To the reader: each result here is what a machine-learned model estimates the named functional would give, not a calculation or measurement. Some random noise has been added.

For the TaSi2/Ge(110) interface with Ru at an interstitial site (remark: an idealized interface), the interface segregation energy (referenced to the dopant inside the semiconductor, negative if the best interface site attracts it) at the estimated r2SCAN level of theory is -2.7 eV.
Within the estimated HSE06 approximation, the pair binding strength (energy by which the neutral pair lies below its separate neutral constituents) for one vanadium atom in an interstitial position with Bi on the O sublattice as its nearest neighbour in rhombohedral LaAlO3 takes the value about 3.5 eV.
For the film-substrate work of separation (including relaxation, with the impurity remaining on the surface where it is more stable) of Pt(001) bonded to In2O3(0001) (corundum structure) with an amount of F equivalent to 0.45 ML in between (remark: not checked against measurements), estimated r2SCAN yields about 0.4 J/m².
If estimated r2SCAN is used for an extra Ta atom between lattice sites at the interface of Ge(111) with an overlayer of V3Pt (remark: an idealized interface), the resulting bulk-to-interface transfer energy (dopant energy at the best interface site minus that in the semiconductor) is about -2.7 eV.
Q: What is the estimated r2SCAN+rVV10 relaxed work of separation (impurity left on the energetically preferred surface) for a film of Cr(110) on Si3N4(10-10) (β-silicon nitride structure) with 0.44 ML of O at the interface (remark: this method failed its lab check)? A: about 1.62 J/m2.
In the estimated HSE06 description of the N interstitial added to a dopant-vacancy complex of composition Se4V in silicon, the trapping energy (energy released when the neutral cluster binds one more neutral interstitial) is 0.0 eV.
[estimated r2SCAN] The work of separation (relaxed, with the impurity staying on whichever surface gives the lower energy) for the Nb(110)/NbO(110) (niobium monoxide structure) junction incorporating 1/3 ML of B (remark: not checked against measurements) is 3.6 J/m².
The dopant segregation energy obtained with estimated r2SCAN for interstitial Hf at the junction of La5Si3 and Si(001) (remark: an idealized interface) is -1.89 eV.
